Output of a DFT surrogate

Sn2MnHf (No. 38)
functional: ML-DFT (r2SCAN)
ħω_p (r²SCAN): 3.03 eV

Ta5N6 (10-12)/FeSe2 (010) stack
functional: ML-r2SCAN+rVV10
remark: this method failed a lab check
work of separation: 2.11 J m⁻²

Ga2Bi6OsO13 (Cm), (20-1) surface
functional: ML-DFT (r2SCAN)
work function: 3.89 eV

Sr10As2S7 (No. 14), neutral missing S atom, S-rich chemical potentials
functional: ML-DFT (r2SCAN)
E_form: 5.28 eV